Formula & Space group & Method & Cohesive energy (E_coh) [eV per atom] \\
\hline
Ba₂RaCu₂MoO₈ & P4/mmm, No. 123 & ML-r²SCAN & 5.21 \\
AgMo₄Te₈ & P6₃/mmc, No. 194 & ML-r²SCAN & 3.63 \\
Sn2SbTe2 & Pmn21 & ML-r2SCAN+rVV10 & 3.11 \\
Sr2Sc2PdSe3 & P4mm & ML-r2SCAN+rVV10 & 4.80 \\
AsO₂(BrO₃) & Cc, No. 9 & ML-r2SCAN+rVV10 & 3.33 \\
Pt3AlSb & Cm & ML-r²SCAN & 5.26 \\
Sr₃Nd₂Mg₄B₃Ir₆ & I222, No. 23 & ML-r²SCAN & 5.10 \\
YNb₄Se₈ & P6₃/mmc, No. 194 & ML-r²SCAN & 5.12 \\
Mg₂₄Ge₂Bi₄Rh₃ & Pm3̄m, No. 221 & ML-r²SCAN & 2.49 \\
NaSrAsO₄ & Cmcm, No. 63 & ML-r²SCAN & 4.71 \\
ZrNiRhZn & F4̄3m, No. 216 & ML-r²SCAN & 4.89 \\
TiVW₂C₄ & P3̄m1, No. 164 & ML-r²SCAN & 7.41 \\